Machine-learning estimates, not calculations

ML-estimated r2SCAN+rVV10 gives I41/amd Sn(110) on Pnma YCuS2(100) (remark: this method failed a lab check: work of separation) an interface separation energy of 0.6 J m-2.
ML-estimated r2SCAN+rVV10 predicts that I41/amd Sn(100) on P63/mmc BN(0001) (remark: this method failed a lab check: work of separation) has an interface separation energy of 0.4 J m-2.
ML-estimated r2SCAN+rVV10 gives Pd(100) [Fm$\bar{3}$m]/AgGaSe$_2$(110) [I$\bar{4}$2d] (remark: this method failed a lab check: work of separation) an interface separation energy of 2.2 J m-2.
ML-estimated r2SCAN+rVV10 predicts that Pb(110) [Fm$\bar{3}$m]/WC(10$\bar{1}$0) [P$\bar{6}$m2] has an interface separation energy of 1.6 J m-2.
ML-estimated r2SCAN+rVV10 gives Ni$_3$Sn$_4$(100) [C2/m]/AlP(100) [F$\bar{4}$3m] (remark: this method failed a lab check: work of separation) an interface separation energy of 2.3 J m-2.
ML-estimated r2SCAN+rVV10 gives P42/mnm IrO2(100) on I4/mmm TiGa3(101) an interface separation energy of 4.1 J m-2.
ML-estimated r2SCAN+rVV10 predicts that Fm-3m CaSe(100) on Ia-3 AgSbF6(100) has an interface separation energy of 0.8 J m-2.
ML-estimated r2SCAN+rVV10 predicts that TmMg(110) [Pm$\bar{3}$m]/TiH$_2$(112) [I4/mmm] has an interface separation energy of 2.2 J m-2.